omega-hafnium, Ba at infinite dilution | ML-r²SCAN | heat of solution from its element: 3.09 eV
ScAlB4 in Cmmm | ML-r²SCAN | bulk modulus: 193 GPa
P3 Pr2 S12 Sc1 in P21/c | ML-r2SCAN+rVV10 | formation energy: -1.20 eV per atom
Cd3 La3 Pd1 in C2/m | ML-r²SCAN | bulk modulus: 49.3 GPa
film of Ta2GaC(0001) [P63/mmc] on SiO2(10-10) [P3221] | ML-r2SCAN+rVV10 with HSE06 band edges (remark: this method failed a lab check) | electron barrier: 2.82 eV
Al1 Be2 C1 O8 Si1 in P4/mmm | ML-r²SCAN | formation energy: -2.41 eV per atom
Ag1 Ca1 Cl5 Tl2 in Cmc21 | ML-r2SCAN+rVV10 | electron effective mass: 0.75 electron masses
RhO2 on GaP(100) | ML-r²SCAN | interface energy: -2.70 J/m²
Ac4 Fe3 Gd1 O12 in R32 | ML-r2SCAN+U and HSE06 | static dielectric constant: 36.9
Ir alloyed with B (T = 600 K) | ML-r²SCAN | free energy of segregation to grain boundaries: -1.67 eV
melt-quenched amorphous Se0.72Ge0.15Te0.13 | ML-r2SCAN+D3 (remark: a learned potential made the glass) | formation energy: -0.03 eV/atom
Ga2 O7 Pb2 in I41/acd | ML-r²SCAN | electron effective mass: 0.199 electron masses
Br3 Cs2 Cu2 I3 Sn1 in P21/m, (101)-oriented surface | ML-r2SCAN+rVV10 | ionization energy: 4.87 eV
W (tungsten) in Pm-3n, Mn at infinite dilution | ML-r²SCAN | heat of solution from its element: 0.48 eV
Al5 Co2 Ga8 Ta2 Ti2 Y2 in P4/nmm | ML-r²SCAN | bulk modulus: 122 GPa
Ba1 Hf1 O6 Rb1 W1 in F-43m, neutral oxygen monovacancy, under oxygen-rich conditions | ML-r²SCAN | formation energy: 6.73 eV
B1 Dy5 Si3 in P63/mcm | ML-r²SCAN (remark: 4f levels left out) | estimated band gap: 0.00 eV
InPt/amorphous HfSiO4 | ML-r²SCAN (remark: a learned potential made the glass) | unrelaxed work of separation: 0.49 J/m²
InCr2F6 in C2, (10-1) surface | ML-r²SCAN | ionization energy: 4.74 eV
In1 P1 Se8 Te8 Ti6 in P-62m | ML-r2SCAN+rVV10 (remark: without LO-TO splitting) | highest zone-center phonon: 383 cm⁻¹
NbSn2 on Ga2AsSb(001) | ML-r2SCAN with HSE06 band edges (remark: this method failed a lab check) | electron barrier: 0.21 eV
SrSiO3 (strontium metasilicate) in C2/c, (110)-oriented surface | ML-r²SCAN | ionization energy: 5.77 eV
Cu2 O17 Ru4 Ti4 in Pna21 | ML-r²SCAN | plasma frequency: 0.63 eV
C22H24N2O18 in P-1 | ML-r2SCAN+rVV10 | estimated band gap: 2.66 eV